# Output of a DFT surrogate for known or invented materials (not first-principles results)

Q: What does ML-r2SCAN+rVV10 give for a neutral Ge vacancy in Ta2Ru3Ge2 [R3m] (Ge-rich)?
A: The defect formation enthalpy ΔH_f is 3.79 eV.

Q: What does ML-DFT (r2SCAN) give for a neutral K vacancy in KNO3 [R3c] (K-rich)?
A: The defect formation enthalpy ΔH_f is 5.47 eV.